Machine-learning estimates, not calculations

Task: estimate the estimated HSE06 result for Li on Zr's site next to Ti on Zr's site in Hf0.5Zr0.5O2 in hafnia's polar orthorhombic form, with Hf and Zr in alternate (001) planes (remark: shallow levels aren't counted).
Answer: transition level for +1/0 relative to the VBM 0.64 eV

Task: estimate the ML-estimated HSE06 result for a complex of substitutional S on the C sublattice and Ti substituting for C in C [Fd-3m] (remark: shallow levels aren't counted).
Answer: position of the +2/+1 level above the VBM 1.93 eV

Q: What does ML-predicted HSE06 give for Fe on Al's site next to Nb on Al's site in α-Al2O3 (remark: shallow levels aren't counted)?
A: The +1/0 charge-state transition energy above the VBM is 4.1 eV.

Task: estimate the ML-estimated HSE06 result for Na on Hf's site next to Na on Hf's site in m-HfO2 (remark: shallow levels aren't counted).
Answer: ε(+1/0) − E_V 0.42 eV